Formula; Symmetry; Theory; K [GPa]
RuNi3Ag8; Pm-3m; ML-r2SCAN meta-GGA; 129
YP; Fm-3m; ML-r2SCAN meta-GGA; 90
SrCaMgN2; I4mm; ML-r2SCAN meta-GGA; 69
tetragonal LaPtSi2Ti; I-4m2, no. 119; ML-r2SCAN meta-GGA; 124
tetragonal Ba2O6Sc2Sr; I4/mmm, no. 139; ML-r2SCAN meta-GGA; 104
orthorhombic F4LiTl; Pbcn, no. 60; ML-r2SCAN meta-GGA; 70
Ti2Ni2AlSb; I-42d; ML-r2SCAN meta-GGA; 141
tetragonal Al3Nb5; I4/mcm, no. 140; ML-r2SCAN meta-GGA; 161